Estimates, from a fitted model

Columns: ML-estimated band gap [electronvolts]; ML-estimated bulk modulus [GPa]
GaAs$_{0.99}$N$_{0.01}$: 1.3, 74
Cu0.465Ga0.43Cd0.5424Zn0.0226S2: 1.9, 56
YSbSe$_2$O: 0.9, 60
CdAuS$_2$Cl: 2.3, 38.6
BaSrMgSb2 (Cmc21): 1.0, 32.8
NaMn$_2$Bi$_{0.92}$Ta$_{0.08}$O$_6$: 1.4, 126
Ba$_{0.02}$Zn$_{0.98}$GeN$_2$: 3.1, 180
PH$_{10}$SeN$_3$O$_2$: 4.6, 16.7
Ag$_2$HfF$_2$(SO$_3$)$_2$ (Cmce): 3.6, 39.2
Na$_2$IrS$_3$: 1.2, 57
K2CuBr4: 1.7, 15.1
IrO$_4$Rb$_4$: 1.1, 33.0
Sn0.12Ca0.88Se (Fm-3m): 2.8, 52
InSBr0.2Cl0.8: 3.0, 24.6
GaPSeO$_3$: 4.8, 29.4
Rb$_2$AgICl$_2$: 3.5, 18.2
Ca2CuTeO6: 2.7, 128
Ba$_2$CaW$_{0.97}$Mo$_{0.03}$O$_6$: 3.5, 123
Zn$_{0.32}$Cd$_{2.68}$P$_2$ (P4$_2$/nmc): 0.79, 65
Eu$_2$Mg$_3$Br$_{10}$: 3.7, 21.0
BaAg$_2$GeSe$_{3.92}$O$_{0.08}$: 1.6, 38.8
Nb6PSb3O25: 3.6, 114
K$_7$H$_{12}$P$_{0.02}$Pt$_4$C$_{15.98}$N$_{16}$O$_6$: 3.7, 13.0
Y$_8$Sb$_2$S$_{15}$: 2.0, 62